Estimated by a model fitted to DFT

[ML-r2SCAN+rVV10] Pbam Ti9Se2(010) on C2/m TaAs2(20-1): interface separation energy = 2.39 J/m²
[ML-r2SCAN+rVV10] hexagonal Pt2Si3(10-10) on a hexagonal MnSb(10-10) substrate: interface separation energy = 1.55 J/m²
[ML-r2SCAN+rVV10] rhombohedral PtTe(0001) on an orthorhombic Pd3Te2(110) substrate: interface separation energy = 0.98 J/m²
[ML-r2SCAN+rVV10] tetragonal Ca3BN3(110) on a monoclinic Al2Ge2O7(100) substrate: interface separation energy = 1.07 J/m²
[ML-r2SCAN+rVV10] P4/mbm Ta3B2(100) on I41/amd Sn(110): interface separation energy = 2.87 J/m²
[ML-r2SCAN+rVV10] hexagonal Ti2GaC(0001) on a cubic Ge(111) substrate (remark: this method failed a lab check: work of separation): interface separation energy = 3.4 J/m²
[ML-r2SCAN+rVV10] P-3m1 ZrTe2(0001) on P-3m1 Nd2O2S(0001) (remark: this method failed a lab check: work of separation): interface separation energy = 0.56 J/m²
[ML-r2SCAN+rVV10] trigonal BiPO4(0001) on a trigonal La2O3(0001) substrate: interface separation energy = 1.01 J/m²